Estimates, from a fitted model

compound | ML-estimated rigidity modulus [GPa]
Mn0.98Mg0.01Ca0.01As0.2C0.8O3: 40.8
Pd0.95Ag0.05: 47.4
NiB2: 115
Na5B2P3S13 (#4): 10.2
ZnIrF5: 25.9
Mn0.018Li2Mg0.982O2: 82
Mg2Si0.44Sn0.55Bi0.009P0.001 (#225): 39.0
Ti3Ge0.81Si0.19C2: 133
AlCrP: 83
SeF6: 4.27
AgMgInSe3: 14.4
Lu3Co: 24.9
IrF4: 16.1
Mo0.19Pd0.81: 75
Se0.91Te0.09: 11.2
Ta2CNi: 107
NbAlV: 80
LiPF4: 7.2
Mn0.98Mg0.0092Cu0.0008Sr0.01CO3: 47.5
I4W: 8.5
CaHf4As3: 63
Sb10.61Ni4Sn1.39: 40.4
Lu2AsC4: 60
CaN: 38.8
Eu2MnP2: 34.2
NbC0.882N0.098: 188
Ba0.92Ni4Sb5.7Si6.3: 53
Li2Sn2Se: 18.7
NbC0.723Ru0.241 (#225): 133
Zn0.78Mg0.22O: 45.6
Tb6Eu2S11: 37.6
Eu2MgSi2: 35.8